Surrogate-model predictions

Crystal & Theory & Remark & Interface separation energy [J/m²] \\
\hline
I4/mcm Nb5Si3(110) on Pnma P2O5(100) & ML-predicted r2SCAN+rVV10 & this method failed a lab check: work of separation & 1 \\
tetragonal molybdenum disilicide (001) deposited on rhombohedral RbLaSe₂ (101̄4) & ML-predicted r2SCAN+rVV10 & this method failed a lab check: work of separation & 0.82 \\
L12 NbRh₃ (100) deposited on orthorhombic platinum monogermanide (001) & ML-predicted r2SCAN+rVV10 & - & 3.64 \\
rhombohedral LaCuO₃ (112̄0) deposited on γ-Sr₂GeSe₄ (100) & ML-predicted r2SCAN+rVV10 & this method failed a lab check: work of separation & 0.68 \\
tetragonal pentaniobium trisilicide (100) deposited on half-Heusler NdPdBi (110) & ML-predicted r2SCAN+rVV10 & this method failed a lab check: work of separation & 2.41 \\
hexagonal Pt₂B (0001) deposited on tetragonal molybdenum dioxide (001) & ML-predicted r2SCAN+rVV10 & - & 1.94 \\
orthorhombic ruthenium diantimonide (010) deposited on orthorhombic ruthenium diarsenide (101) & ML-predicted r2SCAN+rVV10 & - & 1.97 \\
orthorhombic FeAl₃Si₂ (001) deposited on loellingite iron diarsenide (101) & ML-predicted r2SCAN+rVV10 & this method failed a lab check: work of separation & 2.78 \\
orthorhombic titanium digermanide (111) deposited on monoclinic hafnium oxide (111) & ML-predicted r2SCAN+rVV10 & this method failed a lab check: work of separation & 0.86 \\
orthorhombic dimolybdenum carbide (010) deposited on cubic actinium dihydride (110) & ML-predicted r2SCAN+rVV10 & - & 1.95 \\
I4/mmm ZrH2(101) on I4/mcm Ta2B(001) & ML-predicted r2SCAN+rVV10 & - & 3.25 \\
cubic lanthanum (110) deposited on trigonal hafnium disulfide (0001) & ML-predicted r2SCAN+rVV10 & this method failed a lab check: work of separation & 1.79 \\
δ-Ni₂Si (001) deposited on α-ZnAl₂S₄ (110) & ML-predicted r2SCAN+rVV10 & this method failed a lab check: work of separation & 1.37 \\
cubic niobium nitride (100) deposited on hexagonal aluminum diboride (0001) & ML-predicted r2SCAN+rVV10 & - & 3.09 \\
trigonal discandium carbide (0001) deposited on tetragonal K₂MgH₄ (001) & ML-predicted r2SCAN+rVV10 & this method failed a lab check: work of separation & 0.42 \\
P21/c MoO2(10-1) on P3121 AlPO4(10-10) & ML-predicted r2SCAN+rVV10 & this method failed a lab check: work of separation & 1.31 \\
rhombohedral aluminum carbide (0001) deposited on cubic cesium fluoride (100) & ML-predicted r2SCAN+rVV10 & - & 0.61 \\
bcc sodium (110) deposited on cubic LuNiSb (110) & ML-predicted r2SCAN+rVV10 & this method failed a lab check: work of separation & 0.98 \\
tetragonal tantalum tetratelluride (100) deposited on fcc palladium (111) & ML-predicted r2SCAN+rVV10 & - & 1.74 \\
cubic Ir₃Ge₇ (110) deposited on β′-TaRu (101) & ML-predicted r2SCAN+rVV10 & - & 3.53 \\
P4/mmm Sr2Nb5O9(001) on Pm-3m FeNi3(111) & ML-predicted r2SCAN+rVV10 & - & 2 \\
fcc palladium (100) deposited on trigonal BaMg₂As₂ (101̄1) & ML-predicted r2SCAN+rVV10 & this method failed a lab check: work of separation & 1.95 \\
cubic aluminum antimonide (110) deposited on cubic barium selenide (100) & ML-predicted r2SCAN+rVV10 & - & 0.35 \\
orthorhombic BaB₂Se₆ (001) deposited on cubic rubidium sulfide (110) & ML-predicted r2SCAN+rVV10 & - & 0.33 \\